Properties predicted by machine learning for known or invented materials (not simulated directly).

With ML-r2SCAN meta-GGA, we obtain for Cu₃TmI₃Br₃ (space group P3̄1m) an A^U of 1.4. With ML-r2SCAN meta-GGA, we obtain for rhombohedral Ca$_3$Pt$_2$O$_9$ (space group R-3c, #167) an A^U of 1.2. With ML-r²SCAN+U, we obtain for K6Np4Ni3Sb2P3O30 (space group P-1) an A^U of 0.8. Calculations on cubic Ir$_2$NSi (space group Fm-3m, #225) with ML-r2SCAN meta-GGA yield an A^U of 2.1. With ML-r2SCAN meta-GGA, we obtain for triclinic LiGaMo$_2$O$_8$ (space group P-1, #2) an A^U of 1.0. Calculations on monoclinic ZrNi$_3$Si$_2$ (space group C2/m, #12) with ML-r2SCAN meta-GGA yield an A^U of 0.3. With ML-r2SCAN meta-GGA, we obtain for CdSiGe2RuSeO12 (space group P-1) an A^U of 0.9. With ML-r2SCAN meta-GGA, we obtain for hexagonal Ta$_3$CaC$_2$ (space group P6$_3$/mmc, #194) an A^U of 2.1. Calculations on Rh2VTe3 (space group P21/m) with ML-r²SCAN+rVV10 yield an A^U of 2.5. With ML-r²SCAN+rVV10, we obtain for CdCl2 (space group Pnnm) an A^U of 0.9. Calculations on trigonal La$_3$Al$_2$Si$_{10}$Ni$_3$ (space group P3m1, #156) with ML-r2SCAN meta-GGA yield an A^U of 0.21. Calculations on monoclinic ZrAlInFe$_6$C$_2$ (space group P2/m, #10) with ML-r2SCAN meta-GGA yield an A^U of 0.4.